Machine-learning estimates, not calculations

{"compound": "zinc-blende InP", "space_group": "F-43m", "system": "P on In's site next to interstitial F", "method": "estimated HSE06", "binding energy when E_F lies at the valence band's top [eV]": 0.25}
{"compound": "alpha-Al2O3", "system": "Sn on Al's site next to Zr on Al's site", "method": "ML-HSE06", "energy lowering upon pairing, Sn_Al(+1) + Zr_Al(+1) → Sn_Al–Zr_Al(+2) [eV]": -0.39}